Machine-learning estimates, not calculations

Within ML-r²SCAN+rVV10, Pnma SrTa2O6(100) on Pm-3m SrTiO3(100) is found to have a work per unit area to separate the interface into two free surfaces of 1.36 J/m^2.
Pbcn BiVO4(010) on Pmc21 InGaN2(010) [wurtzite (10-10)] was studied in ML-r²SCAN+rVV10, where its work per unit area to separate the interface into two free surfaces equals 1.17 J/m^2.
Re(0001) on SiO2(0001) (quartz structure) was studied in ML-r²SCAN+rVV10 (remark: this method failed a lab check: a work of adhesion's change between two substrates), where its reversible work per unit area to separate the interface into two free surfaces equals 0.35 J/m^2.
the bcc Nb (110)/hexagonal ZnO (112̄0) interface was studied in ML-r²SCAN+rVV10 (remark: this method failed a lab check: work of separation), where its work per unit area to separate the interface into two free surfaces equals 2.8 J/m^2.
Within ML-r²SCAN+rVV10, the cubic LaSn₃ (110)/cubic V₃Sn (110) interface is found to have a work per unit area to separate the interface into two free surfaces of 3.8 J/m^2.
Within ML-r²SCAN+rVV10, VB (111) with a Sr (001) overlayer (remark: this method has passed no lab check, and failed one on pairs that react) is found to have a reversible work per unit area to separate the interface into two free surfaces of 2.01 J/m^2.
Within ML-r²SCAN+rVV10, Fm-3m Co(100) on I-42d CaGeN2(110) (remark: this method failed a lab check: work of separation) is found to have a work per unit area to separate the interface into two free surfaces of 2.1 J/m^2.
Within ML-r²SCAN+rVV10, P42/mnm MgSb2O6(001) on Pm-3m BaSnO3(100) is found to have a work per unit area to separate the interface into two free surfaces of 1.66 J/m^2.
P2/c YTaO4(001) on F-43m CuCl(100) was studied in ML-r²SCAN+rVV10, where its work per unit area to separate the interface into two free surfaces equals 0.86 J/m^2.
the pyrite-type CuS₂ (110)/orthorhombic LaScO₃ (001) interface was studied in ML-r²SCAN+rVV10 (remark: this method failed a lab check: work of separation), where its work per unit area to separate the interface into two free surfaces equals 1.37 J/m^2.
the tetragonal Bi₂OS₂ (001)/orthorhombic SrHfO₃ (001) interface was studied in ML-r²SCAN+rVV10, where its work per unit area to separate the interface into two free surfaces equals 0.6 J/m^2.
Within ML-r²SCAN+rVV10, P63/mmc TaS2(0001) on R-3m PdCoO2(01-15) is found to have a work per unit area to separate the interface into two free surfaces of 1.36 J/m^2.
Within ML-r²SCAN+rVV10, R3m BaTiO3(11-20) on Pnma GdScO3(001) is found to have a work per unit area to separate the interface into two free surfaces of 2.84 J/m^2.
Fd-3m LaNi2(100) on Ibam Ti6Ge5(010) was studied in ML-r²SCAN+rVV10, where its work per unit area to separate the interface into two free surfaces equals 2.82 J/m^2.
Within ML-r²SCAN+rVV10, Pm-3m VIr3(100) on P4/mmm TiAlN2(001) [rock salt (100)] is found to have a work per unit area to separate the interface into two free surfaces of 3.7 J/m^2.
the tetragonal Hf₂Si (101)/cubic Ir (100) interface was studied in ML-r²SCAN+rVV10, where its work per unit area to separate the interface into two free surfaces equals 5.44 J/m^2.